Machine-learning estimates, not calculations

formula	theory	remark	ideal work of separation [J m⁻²]
Na(110)/monazite-structured LaPO$_{4}$(010) stack	ML-r2SCAN+rVV10	this method failed a lab check: a work of adhesion's change between two substrates	0.5